A fitted model's guesses for possibly hypothetical materials (not calculations):

We ran ML-HSE on BiSc2Se (No. 160) and found that its predicted band gap is 0.0 eV. When AlFe4VSi2 (No. 166) is calculated with ML-HSE, the predicted band gap is 1.3 eV. When Fe4Mn2DySrO11 (No. 2) is calculated with ML-HSE (remark: 4f levels left out), the predicted band gap is 1.3 eV. We ran ML-HSE on S17H10F4N2 (No. 2) and found that its predicted band gap is 3.4 eV. When ScZr9Th3HfN4 (No. 8) is calculated with ML-HSE, the predicted band gap is 0.0 eV. We ran ML-HSE on ordered Zr0.25Ti0.75Si (No. 6) and found that its predicted band gap is 0.0 eV. When CrAgLi2Br6 (No. 225) is calculated with ML-HSE, the predicted band gap is 2.4 eV. When AuSbO4 (No. 14) is calculated with ML-HSE, the predicted band gap is 2.3 eV. We ran ML-HSE on Sn4Fe3Al2 (No. 139) and found that its predicted band gap is 0.0 eV. When Y3PS2 (C2/m) is calculated with ML-HSE, the predicted band gap is 0.0 eV. We ran ML-HSE on In2MgS4 (No. 227) and found that its predicted band gap is 2.8 eV. We ran ML-HSE on ZnGe2F6 (No. 4) and found that its predicted band gap is 5.6 eV. When Sr3SeS2 (No. 164) is calculated with ML-HSE, the predicted band gap is 3.1 eV. We ran ML-HSE on NiCGeO6 (No. 163) and found that its predicted band gap is 4.2 eV. When AlSbP2 (Pnma) is calculated with ML-HSE, the predicted band gap is 1.0 eV. When MoMgLuLiN4 (No. 7) is calculated with ML-DD-r²SCANH with spin-orbit coupling, the predicted band gap is 3.8 eV. We ran ML-HSE on MnTaO2N (Pc) and found that its predicted band gap is 2.8 eV. We ran ML-HSE on Hf2CuAg2LiSe6 (No. 12) and found that its predicted band gap is 1.5 eV. When AuTl3S2 (No. 1) is calculated with ML-HSE, the predicted band gap is 1.1 eV. When Cu6GeRu4O12 (C2/m) is calculated with ML-HSE, the predicted band gap is 1.4 eV. We ran ML-HSE on C32H36N2 (No. 2) and found that its predicted band gap is 3.1 eV. We ran ML-HSE on GaAuCa2Se4 (No. 161) and found that its predicted band gap is 2.1 eV. When V4La3O12 (No. 4) is calculated with ML-HSE, the predicted band gap is 1.8 eV. When Mg2Al2O5 (Amm2) is calculated with ML-HSE, the predicted band gap is 5.4 eV. When Ta14Pa7Se36 (No. 2) is calculated with ML-HSE, the predicted band gap is 0.1 eV. When Al2SrS4 (No. 82) is calculated with ML-HSE, the predicted band gap is 4.8 eV. When Mg2GdSbO6 (Pc) is calculated with ML-HSE, the predicted band gap is 5.5 eV. We ran ML-G0W0 with spin-orbit coupling on TaCs3Se4 (No. 217) and found that its predicted band gap is 4.1 eV. We ran ML-HSE on InYRb3SbO6 (No. 9) and found that its predicted band gap is 3.6 eV. When Cu3Bi2GaSe6 (C2) is calculated with ML-HSEsol, the predicted band gap is 0.8 eV. We ran ML-HSE on GaBa3NaSe5 (No. 198) and found that its predicted band gap is 3.0 eV. When MgCu2P2O8 (No. 14) is calculated with ML-HSE, the predicted band gap is 4.0 eV.